Estimated by a model fitted to DFT

ML-r2SCAN gives mobile interstitial Ag [0] in C (diamond-cubic) an activation energy for migration of 1.92 eV.

ML-r2SCAN gives the As_C–V_C complex carrying total charge -2 in 4H-SiC a migration barrier of 3.42 eV.

ML-estimated HSE06 predicts that interstitial K atoms in charge state +1 in ZrO2 (tetragonal) has a kinetic barrier to long-range diffusion of 1.52 eV.

surrogate r2SCAN gives the interstitial Zr atom in the +2 charge state in WSe2 (bulk 2H) a long-range migration barrier of 1.72 eV.